Rough figures, taken from calculations and perturbed at random

Ca interstitial, q = +2 in Si3N4 (P63/m) (β-phase) was studied in approximate HSE06, where its activation energy for migration (along [0 0 1]) equals 0.38 eV.
Within approximate HSE06, a single O atom replacing C in the first coordination shell of the F_i defect in 4H-SiC is found to have a binding energy (positive if they attract) (between neutral defects) of 4.4 eV.
Within approximate HSE06, the first-neighbour pair formed by a single Zr atom replacing Al and the Si_Al substitutional defect in α-Al2O3 (R-3c) (remark: some electrons of Si_Al–Zr_Al(-3) may be the host's own) is found to have a thermodynamic charge transition level (-2/-3) from the valence band of 7.3 eV.
Within approximate HSE06, the Zr_Si substitutional defect adjacent to a vacancy on the Si sublattice in α-quartz SiO2 (remark: Zr_Si–v_Si(-2) can rearrange into a lower defect; Zr_Si–v_Si(-2) may not be converged; Zr_Si–v_Si(-4) can rearrange into a lower defect; Zr_Si–v_Si(-4) has rearranged away from the named sites; Zr_Si–v_Si(-4) may not be converged; Zr_Si–v_Si can rearrange into a lower defect) is found to have a transition level above valence band (-2/-4) of 5.94 eV.
Ta_i with charge +3 in litharge-type SnO was studied in approximate HSE06 (remark: r2SCAN's barrier changed by +0.70 eV from the smaller supercell to the larger, so it may not be converged in the cell's size), where its migration barrier (within the (0 0 1) plane) equals 1.5 eV.
Si on Hf's site next to Ta on Hf's site in monoclinic HfO2 was studied in approximate HSE06, where its thermodynamic 0/-1 level above the valence band equals 4.44 eV.
Sb substituting for Sn paired with a missing O atom in rutile SnO2 was studied in approximate HSE06, where its fixed-charge binding energy for Sb_Sn(+1) + v_O(+2) → Sb_Sn–v_O(+3) equals -1.03 eV.
An In atom occupying a Zn site next to In at a Zn site in wurtzite ZnO was studied in approximate HSE06, where its binding energy for all-neutral constituents equals -0.59 eV.
A complex of substitutional As on the Ge sublattice and F substituting for O in rutile GeO2 was studied in approximate HSE06, where its +2/0 level below the conduction band minimum equals 1.06 eV.
The C_O-Ga_i pair in beta-Ga2O3 was studied in approximate HSE06 (remark: C_O–Ga_i(+7) may not be converged; C_O(+5) may not be converged), where its complex binding energy with E_F at the host's own trapped hole's level equals -3.36 eV.
The Sn-on-In substitution and substitutional O on the P site on neighbouring sites in zinc-blende InP was studied in approximate HSE06, where its binding energy (positive if they attract) (O_P(0) + Sn_In(+1) + e⁻ → O_P–Sn_In(0)) equals 1.07 eV.
Within approximate HSE06, a single Si atom replacing Ga adjacent to the In vacancy in CuAu-I ordered InGaAs2 (P-4m2) (an ordered alloy) (remark: Si_Ga–v_In(-2) can rearrange into a lower defect; Si_Ga–v_In can rearrange into a lower defect; v_In can rearrange into a lower defect) is found to have a binding energy associated with Si_Ga(+1) + v_In(-2) + e⁻ → Si_Ga–v_In(-2) of 0.55 eV.
The B_Ge-O_i complex in diamond-cubic Ge was studied in approximate HSE06, where its binding energy in the neutral charge state equals 1.14 eV.
Within approximate HSE06, a complex of gold on the silicon site and nitrogen replacing a silicon atom in silicon is found to have a binding energy (positive if they attract) (Au_Si(0) + N_Si(0) → Au_Si–N_Si(0)) of 1.62 eV.
Within approximate HSE06, the Hf_Zr-Y_Zr complex in monoclinic ZrO2 (P21/c) is found to have a binding energy associated with Hf_Zr(0) + Y_Zr(0) → Hf_Zr–Y_Zr(0) of -0.16 eV.
Within approximate HSE06, Be on B's site next to C on B's site in cubic BN is found to have an equilibrium binding energy at the conduction band's bottom of -0.32 eV.
The Zn monovacancy immediately neighbouring a vacancy on the Zn sublattice in zinc-blende ZnTe was studied in approximate HSE06 (remark: v_Zn–v_Zn can rearrange into a lower defect), where its binding energy for v_Zn(-2) + v_Zn(-2) → v_Zn–v_Zn(-4) equals -1.28 eV.
Within approximate HSE06, one Sn atom in place of a host Ga atom paired with one Mn atom in place of a host Ga atom at nearest-neighbour distance in wurtzite GaN (P63mc) is found to have a binding energy for Mn_Ga(-1) + Sn_Ga(+1) → Mn_Ga–Sn_Ga(0) of 0.38 eV.
Within approximate HSE06, the La_Zr-Ta_Hf complex in Hf0.5Zr0.5O2 in hafnia's polar orthorhombic form, with Hf and Zr in alternate (001) planes (remark: the host may rearrange around La_Zr–Ta_Hf(+2)) is found to have a E(+2/+1) − E_VBM of 0.63 eV.
Within approximate HSE06, a single Zn atom replacing Al as a nearest neighbour of substitutional C on the N site in wurtzite AlN (P63mc) is found to have a neutral-state association energy of 1.88 eV.
Within approximate HSE06, O substituting for F immediately neighbouring O at a site normally held by F in CaF2 (Fm-3m) is found to have a binding energy with pair and constituents neutral of 1.76 eV.
Within approximate HSE06, the B_Mg substitutional defect next to the Na_Mg substitutional defect in rock-salt MgO is found to have a transition level above valence band (0/-1) of 5.9 eV.
Br migration by the interstitial mechanism in La2O3 (P-3m1) (hexagonal, charge +1) was studied in approximate HSE06, where its diffusion barrier (within the (0 0 1) plane) equals 2.45 eV.
A nearest-neighbor pair of substitutional silicon on the hafnium sublattice and a phosphorus atom occupying a silicon site in HfSiO4 (I41/amd) was studied in approximate HSE06 (remark: P_Si–Si_Hf(-4) may not be converged; the host may rearrange around P_Si–Si_Hf(-4)), where its energy of the -1/-4 transition below the conduction band bottom equals 0.69 eV.
Within approximate HSE06, a complex of substitutional chlorine on the sulfur sublattice and rhenium at a tungsten site in bulk 2H-WS2 (remark: the donor level of Re_W is probably too deep) is found to have a pair binding energy at total charge +1 of 0.38 eV.
Within approximate HSE06, N on O's site next to a vacancy of O in cubic Y2O3 is found to have a transition level above valence band (+1/0) of 3.94 eV.
Within approximate HSE06, Si occupying one As site next to Zn substituting for Ga in zinc-blende GaAs is found to have an energy gain upon Si_As(-1) + Zn_Ga(-1) → Si_As–Zn_Ga(-2) of -0.36 eV.
Within approximate r2SCAN, Au migration by the vacancy mechanism in NiSi2 (Fm-3m) (fluorite-type, on Ni's site, paired with a vacancy of Ni) (remark: In r2SCAN the search met a form with two or more host atoms on other elements' sites, 3.1 eV under the path's top) is found to have an energy barrier for diffusion (excluding formation) (in all three dimensions) of 3.39 eV.
Se replacing a S atom paired with interstitial H in 2H-MoS2 (P63/mmc) was studied in approximate HSE06, where its binding energy, neutral complex from neutral partners equals -0.25 eV.
Within approximate r2SCAN, substitutional Co on the Pt sublattice diffusing with a Pt vacancy in Pt (Fm-3m) (fcc) (remark: In r2SCAN the guest polarises the host, so that the supercell has 24 Bohr magnetons at the lowest form, and 20 at the saddle; The program warned of saddle_point at the lowest form or on the highest hop, so an electronic state may not be the lowest) is found to have a migration enthalpy (in all three dimensions) of 1.28 eV.
The interstitial Ca atom, q = +2 in bixbyite In2O3 was studied in approximate r2SCAN, where its long-range migration barrier (in all three dimensions) equals 1.57 eV.
Within approximate HSE06, an extra, interstitial hydrogen atom in zinc-blende GaSb (F-43m) (remark: the host may rearrange around H_i(-1)) is found to have a location of ε(+1/-1) above the valence band edge of 0.95 eV.